Machine-learning estimates, not calculations

{"formula": "Pbcn FeAl3Si2(001) on P4/mmm BaNb4O6(001)", "xc": "ML-predicted r2SCAN+rVV10", "work of separation [J/m²]": 2.17}
{"formula": "P63/mmc Ta4AlC3(0001) on R-3m Ba3Nb2O8(01-12)", "xc": "ML-predicted r2SCAN+rVV10", "remark": "this method failed a lab check: work of separation", "work of separation [J/m²]": 1.18}
{"formula": "PdTe (0001) [P63/mmc]/GeSe (001) [Pnma]", "xc": "ML-predicted r2SCAN+rVV10", "remark": "this method failed a lab check: work of separation", "work of separation [J/m²]": 0.93}
{"formula": "Cmcm NbB(001) on Fm-3m CaSe(100)", "xc": "ML-predicted r2SCAN+rVV10", "remark": "this method failed a lab check: work of separation", "work of separation [J/m²]": 1.57}
{"formula": "P42/mnm MoO2(100) on R-3m CaCN2(01-12)", "xc": "ML-predicted r2SCAN+rVV10", "remark": "this method failed a lab check: work of separation", "work of separation [J/m²]": 0.49}
{"formula": "TaB (111) [Cmcm]/Ti2O3 (11-20) [R-3c]", "xc": "ML-predicted r2SCAN+rVV10", "work of separation [J/m²]": 2.62}
{"formula": "I4/mmm Pt2Si(100) on Fm-3m Pt(100)", "xc": "ML-predicted r2SCAN+rVV10", "work of separation [J/m²]": 3.79}
{"formula": "I4/mmm ZrH2(101) on Pm-3m RuAl(100)", "xc": "ML-predicted r2SCAN+rVV10", "work of separation [J/m²]": 4.65}
{"formula": "TaAs2 (20-1) [C2/m]/LuS (100) [Fm-3m]", "xc": "ML-predicted r2SCAN+rVV10", "work of separation [J/m²]": 2.03}
{"formula": "W (110) [Im-3m]/Ca4P2O (001) [I4/mmm]", "xc": "ML-predicted r2SCAN+rVV10", "remark": "this method failed a lab check: work of separation", "work of separation [J/m²]": 1.54}
{"formula": "CrN (100) [Fm-3m]/BaNiO3 (10-10) [P63/mmc]", "xc": "ML-predicted r2SCAN+rVV10", "work of separation [J/m²]": 0.83}
{"formula": "AgMg(110) on TiN(001) (rock salt structure)", "xc": "ML-predicted r2SCAN+rVV10", "remark": "this method has passed no lab check, and failed one on pairs that react", "work of separation [J/m²]": 1.17}
{"formula": "Ta (110) [Im-3m]/CaZn2P2 (10-11) [P-3m1]", "xc": "ML-predicted r2SCAN+rVV10", "remark": "this method failed a lab check: work of separation", "work of separation [J/m²]": 2.12}
{"formula": "P213 RhSi(110) on Pnnm CaBr2(110)", "xc": "ML-predicted r2SCAN+rVV10", "remark": "this method failed a lab check: work of separation", "work of separation [J/m²]": 0.3}
{"formula": "LaZn5 (11-21) [P6/mmm]/Pr2O2Te (101) [I4/mmm]", "xc": "ML-predicted r2SCAN+rVV10", "remark": "this method failed a lab check: work of separation", "work of separation [J/m²]": 1.12}
{"formula": "NiSi (111) [Pnma]/SnTe (100) [Fm-3m]", "xc": "ML-predicted r2SCAN+rVV10", "remark": "this method failed a lab check: work of separation", "work of separation [J/m²]": 1.68}
{"formula": "film of Re (0001) on Ga2O3 (11−20) (corundum structure)", "xc": "ML-predicted r2SCAN+rVV10", "remark": "this method failed a lab check: a work of adhesion's change between two substrates", "work of separation [J/m²]": 2.04}
{"formula": "TbMg (100) [Pm-3m]/SrPd5 (0001) [P6/mmm]", "xc": "ML-predicted r2SCAN+rVV10", "work of separation [J/m²]": 3.98}
{"formula": "F-43m GaP(110) on Pnma SrIn2O4(001)", "xc": "ML-predicted r2SCAN+rVV10", "work of separation [J/m²]": 1.13}
{"formula": "Co (10-10) [P63/mmc]/Hf (10-11) [P63/mmc]", "xc": "ML-predicted r2SCAN+rVV10", "work of separation [J/m²]": 4.43}
{"formula": "Cmmm Nb5B6(010) on I-42d ZnSnSb2(100)", "xc": "ML-predicted r2SCAN+rVV10", "remark": "this method failed a lab check: work of separation", "work of separation [J/m²]": 2.62}
{"formula": "Pt (100) [Fm-3m]/InBi (102) [P4/nmm]", "xc": "ML-predicted r2SCAN+rVV10", "work of separation [J/m²]": 2.85}
{"formula": "MnPt (001) [P4/mmm]/CoB (210) [Pnma]", "xc": "ML-predicted r2SCAN+rVV10", "work of separation [J/m²]": 4.14}
{"formula": "AlSb (111)B [F-43m]/CuPN2 (100) [I-42d]", "xc": "ML-predicted r2SCAN+rVV10", "work of separation [J/m²]": 1.99}
{"formula": "La(001) on NbB(111) (CrB structure)", "xc": "ML-predicted r2SCAN+rVV10", "remark": "this method has passed no lab check, and failed one on pairs that react", "work of separation [J/m²]": 2.9}
{"formula": "TiAl (001) [P4/mmm]/TiB (001) [Pnma]", "xc": "ML-predicted r2SCAN+rVV10", "work of separation [J/m²]": 4.69}
{"formula": "Pt(001) on Ti-ended Ti2SC(0001) (211 MAX structure)", "xc": "ML-predicted r2SCAN+rVV10", "remark": "this method has passed no lab check, and failed one on pairs that react", "work of separation [J/m²]": 6.54}
{"formula": "I41md TaAs(101) on P4/mmm CoPt(001)", "xc": "ML-predicted r2SCAN+rVV10", "work of separation [J/m²]": 4.44}
{"formula": "W2C (101) [Pbcn]/YB4 (100) [P4/mbm]", "xc": "ML-predicted r2SCAN+rVV10", "work of separation [J/m²]": 3.99}
{"formula": "KF (100) [Fm-3m]/CuGaS2 (101) [I-42d]", "xc": "ML-predicted r2SCAN+rVV10", "work of separation [J/m²]": 0.31}
{"formula": "CoB (110) [Pnma]/ScPd3 (100) [Pm-3m]", "xc": "ML-predicted r2SCAN+rVV10", "work of separation [J/m²]": 3.99}
{"formula": "Pd7Se4 (010) [P21212]/CdZnTe2 (112) [P-4m2] [zincblende (110)]", "xc": "ML-predicted r2SCAN+rVV10", "remark": "this method failed a lab check: work of separation", "work of separation [J/m²]": 1}